Properties predicted by machine learning for possibly hypothetical materials (not simulated directly)

Compound & Space group & Theory & Bulk modulus [GPa] \\
\hline
Al20Ga3Fe8Ge9 & P-3m1, No. 164 & ML-r2SCAN meta-GGA & 110 \\
As2PPd3SeS2 & Cm, No. 8 & ML-r2SCAN+rVV10 & 84 \\
Ti10C9Sb2 & R-3m, No. 166 & ML-r2SCAN meta-GGA & 182 \\
La2PdZn3 & P-3m1, No. 164 & ML-r2SCAN meta-GGA & 65 \\
K2FeTiO4 & Pca21, No. 29 & ML-r2SCAN+U & 52 \\
K4RhIr3S8 & R-3m, No. 166 & ML-r2SCAN meta-GGA & 75 \\
Ti3HfIr2Al3 & P-62m, No. 189 & ML-r2SCAN meta-GGA & 165 \\
Ba12Zn5In & Immm & ML-r2SCAN meta-GGA & 13.9 \\